Properties predicted by machine learning for known or invented materials (not first-principles results).

Q: What does ML-DFT-r2SCAN give for Ca2ZnAl7 [P-4m2]?
A: The optical absorption per unit volume of a small spherical particle in water between 700 and 1350 nm is 4.42 μm²/μm³.

Q: What does ML-r2SCAN+rVV10 give for O3-nickel(IV) oxide?
A: The vib. free energy (600 K) is 16 meV atom⁻¹.